Machine-learning estimates, not calculations

hafnium dioxide in #29, Si_O-Cd_Hf by ML-estimated HSE06 => binding energy (positive if they attract) (Cd_Hf(-1) + Si_O(+6) → Cd_Hf–Si_O(+5)) 2.69 eV
4H-SiC in P63mc, Al on Si's site next to Sn on Si's site by ML-predicted HSE06 => binding energy (positive if they attract) (between neutral defects) 0.02 eV
elemental silicon-I, Mn_i-F_i by ML-estimated HSE06 => binding energy (positive if they attract) (between neutral defects) 1.8 eV
wurtzite ZnO in P63mc, Nb on Zn's site next to interstitial F by ML-estimated HSE06 => binding energy (positive if they attract) (Nb_Zn(+2) + F_i(-1) → Nb_Zn–F_i(+1)) 1.26 eV
α-quartz silicon(IV) oxide in #154, O_i-Cd_Si by surrogate HSE06 => binding energy (positive if they attract) (between neutral defects) 2.15 eV
m-zirconium oxide, Nb_Zr-In_Zr by surrogate HSE06 => binding energy (positive if they attract) (Fermi level at the host's own trapped hole's level) -0.11 eV
beta-trisilicon tetranitride, Vac_N-Cd_Si by ML-estimated HSE06 => binding energy (positive if they attract) (between neutral defects) 5.16 eV
theta-Al2O3 in C2/m, F on O's site next to La on Al's site by ML-estimated HSE06 => binding energy (positive if they attract) (F_O(+1) + La_Al(0) → F_O–La_Al(+1)) 0.55 eV
zinc-blende InP in F-43m, C on In's site next to interstitial Cu by ML-HSE06 => binding energy (positive if they attract) (between neutral defects) 1.2 eV
boron nitride in #216, Vac_B-Mn_B by ML-predicted HSE06 => binding energy (positive if they attract) (between neutral defects) 2.42 eV
wurtzite BeO in P63mc, Ge on Be's site next to interstitial H by surrogate HSE06 => binding energy (positive if they attract) (Ge_Be(+2) + H_i(+1) → Ge_Be–H_i(+3)) -1.7 eV
monoclinic gallia, Na_i-F_i by ML-predicted HSE06 => binding energy (positive if they attract) (Fermi level at mid-gap) 0.85 eV
C in Fd-3m, Cl on C's site next to interstitial Co by ML-HSE06 => binding energy (positive if they attract) (Fermi level at mid-gap) 0.96 eV
hexagonal germanium oxide, Co_i-As_Ge by ML-predicted HSE06 => binding energy (positive if they attract) (between neutral defects) 3.33 eV
2H-MoS2 in P63/mmc, Ge on Mo's site next to interstitial C by surrogate HSE06 => binding energy (positive if they attract) (Ge_Mo(-2) + C_i(+1) → Ge_Mo–C_i(-1)) 1.84 eV
wurtzite gallium mononitride, Ni_i-Y_Ga by surrogate HSE06 => binding energy (positive if they attract) (between neutral defects) 0.21 eV